{"formula": "hexagonal PdIr5Al3Ca13Li2", "sg": "P-62m, No. 189", "xc": "ML-r2SCAN", "shear modulus [GPa]": 18}
{"formula": "Rb2CeP2S7", "sg": "C2", "xc": "ML-r2SCAN+rVV10", "shear modulus [GPa]": 11}